Estimated by a model fitted to DFT

[surrogate r2SCAN+rVV10] NdGa2 (10-12)/tetragonal BaTiO3 (110) interface (remark: this method failed a lab check: work of separation): work of separation per unit area = 1.81 J m-2
[surrogate r2SCAN+rVV10] I41md TaP(001) on P42/mnm MgTa2O6(100) (remark: this method failed a lab check: work of separation): work of separation per unit area = 2.55 J m-2
[surrogate r2SCAN+rVV10] P6/mmm SrAg5(10-10) on R-3m Bi2Te2Se(0001) (remark: this method failed a lab check: work of separation): work of separation per unit area = 0.96 J m-2
[surrogate r2SCAN+rVV10] PtAl (110)/PtCoO2 (0001) interface: work of separation per unit area = 4.94 J m-2
[surrogate r2SCAN+rVV10] Pt (111)/Mn5Ge3 (10-10) interface: work of separation per unit area = 4.07 J m-2
[surrogate r2SCAN+rVV10] NiSi2 (111)/SrHg (100) interface: work of separation per unit area = 2.18 J m-2
[surrogate r2SCAN+rVV10] LiZn (100)/HfIr3 (100) interface: work of separation per unit area = 3.87 J m-2
[surrogate r2SCAN+rVV10] LaMg2 (100)/Pt2B (0001) interface: work of separation per unit area = 3.32 J m-2
[surrogate r2SCAN+rVV10] CaGeN2 (001)/KZnF3 (100) interface: work of separation per unit area = 1.88 J m-2
[surrogate r2SCAN+rVV10] Y2C (0001)/PtF4 (010) interface (remark: this method failed a lab check: work of separation): work of separation per unit area = 7.56 J m-2
[surrogate r2SCAN+rVV10] hexagonal NbN (10-11)/ScSi (010) interface: work of separation per unit area = 2.58 J m-2
[surrogate r2SCAN+rVV10] Ni (111)/MgV2O6 (001) interface (remark: this method failed a lab check: work of separation): work of separation per unit area = 1.33 J m-2